Estimates, from a fitted model

Columns: ML-estimated Debye temperature [K]; ML-estimated linear thermal expansion coefficient [10⁻⁶/K]; ML-estimated total thermal conductivity [W m⁻¹ K⁻¹]; ML-estimated average atomic volume [Å³]
Bi0.76Nb0.19O: 220, 15, 7.8, 17.41
niobium iodide (NbI2): 140, 21, 1.87, 32.5
EuPd2Si1.46Ge0.54: 260, 13, 17.8, 18.02
PrNi2AgSn2 intermetallic: 260, 14, 15.8, 19.25
BaCuSbF: 230, 20, 2.07, 22.5
DySb2Rh2: 240, 12, 12.5, 20.0
Ni0.8Ru0.2Ag3 intermetallic: 240, 17, 43.7, 15.68
hafnium telluride (Hf5Te4): 210, 12, 4.24, 24.1
TiTeS: 230, 16, 4.23, 23.0
LaZnGa3: 320, 16, 24.2, 19.95
cobalt selenide (Co9Se8) (Fm-3m, no. 225): 320, 13, 4.26, 15.96
Ca0.09Sr0.91Pd3P: 220, 14, 16.3, 17.80
YGeAg: 340, 14, 2.44, 20.4
LaAg4S12: 220, 16, 0.61, 21.9
Rb12P4Se13: 140, 32, 0.72, 34.4
scandium manganese thallium oxide (Sc4Mn4Tl6O23): 400, 8, 2.47, 11.37